Note: every value here is a machine-learned estimate of the named method's result; none was calculated or measured. Some random noise has been added.

The estimated HSE data give the binding energy Eb (energy released on pairing) for neutral pair from neutral constituents for H on O's site next to interstitial Pt in wurtzite ZnO (P63mc) as 2.45 eV.
For a system consisting of the C–Au complex (C_Zn–Auᵢ) in B4 zinc oxide, the estimated HSE binding energy (positive if they attract) (between neutral defects) is 1.8 eV.
[estimated r²SCAN] The interface segregation energy (lowest-energy interface site minus semiconductor bulk site) for an interstitial Ta atom located at the Si (111)/Hf₅Ge₃ boundary (remark: an idealized interface) is -3.6 eV.
For reference, the estimated r²SCAN interfacial dopant segregation energy for the Fe_i defect at the interface that Si (110) forms with ZrGa (remark: an idealized interface) is -2.5 eV.
